Values estimated by a neural network.

YPt2La2 in C2/m, no. 12 | ML-r²SCAN | resistivity scaling figure of merit ρλ for the best axis: 18.1 ×10⁻¹⁶ Ω m²